ML estimates for real and hypothetical materials (not simulated directly):

[ML-GGA-PBEsol] Pt5CdP [P4/mmm]: electron-phonon resistivity at 300 K = 17.9 μΩ·cm
[ML-r2SCAN meta-GGA] Sc₄H₃C₅ [C2/m]: electron-phonon resistivity at 300 K = 37.6 μΩ·cm
[ML-r2SCAN meta-GGA] LaRu₂Si₂ [I4/mmm]: electron-phonon resistivity at 300 K = 16.5 μΩ·cm
[ML-r2SCAN meta-GGA] Ba₂GaSi₃ [Fmmm]: electron-phonon resistivity at 300 K = 63 μΩ·cm
[ML-r2SCAN meta-GGA] Co4Ge3Te5 [Pc]: electron-phonon resistivity at 300 K = 44.5 μΩ·cm
[ML-r2SCAN meta-GGA] AuCo₉Y₂ [P321]: electron-phonon resistivity at 300 K = 34.8 μΩ·cm
[ML-PBEsol with spin–orbit coupling] AsPd₄S₇ [P1]: electron-phonon resistivity at 300 K = 101 μΩ·cm
[ML-r2SCAN meta-GGA] Zr2Zn2Sb [Cmmm]: electron-phonon resistivity at 300 K = 40.6 μΩ·cm
[ML-PBEsol with spin–orbit coupling] Ir₁₃Nb₉Y₁₂ [Fmm2]: electron-phonon resistivity at 300 K = 145 μΩ·cm
[ML-GGA-PBEsol] Nb7Rh6 [R-3m]: electron-phonon resistivity at 300 K = 94 μΩ·cm
[ML-r2SCAN meta-GGA] Ag₃Cl₈Pt [C222]: electron-phonon resistivity at 300 K = 110 μΩ·cm
[ML-r2SCAN meta-GGA] Ru₃W [P1]: electron-phonon resistivity at 300 K = 28.9 μΩ·cm
[ML-r2SCAN meta-GGA] CaMg [Pm3̄m]: electron-phonon resistivity at 300 K = 8.7 μΩ·cm
[ML-r2SCAN meta-GGA] As₄La₅Te [Immm]: electron-phonon resistivity at 300 K = 28.9 μΩ·cm
[ML-r2SCAN meta-GGA] Au₂In₃Pr [P6/mmm]: electron-phonon resistivity at 300 K = 27.1 μΩ·cm
[ML-r2SCAN meta-GGA] AuCoLa₂N [P4/mmm]: electron-phonon resistivity at 300 K = 34.2 μΩ·cm
[ML-PBEsol with spin–orbit coupling] BCaIr₃ [Pm3̄m]: electron-phonon resistivity at 300 K = 20.1 μΩ·cm
[ML-r2SCAN meta-GGA] AgGaIn₅ [C2/c]: electron-phonon resistivity at 300 K = 25.9 μΩ·cm
[ML-GGA-PBEsol] GaMnNi₂ [I4/mmm]: electron-phonon resistivity at 300 K = 6.5 μΩ·cm
[ML-PBEsol with spin–orbit coupling] HfCuBi [P63mc]: electron-phonon resistivity at 300 K = 62 μΩ·cm
[ML-PBEsol with spin–orbit coupling] Co₂Cu₄Rh₂W [Immm]: electron-phonon resistivity at 300 K = 21.4 μΩ·cm
[ML-r2SCAN meta-GGA] Cu₆Mg₂SiSrZn₃ [P1]: electron-phonon resistivity at 300 K = 18.2 μΩ·cm
[ML-r2SCAN meta-GGA] AgO₈Pd₄V₉ [P4₂/m]: electron-phonon resistivity at 300 K = 84 μΩ·cm
[ML-r2SCAN meta-GGA] Hf₂Zn [I4/mcm]: electron-phonon resistivity at 300 K = 64 μΩ·cm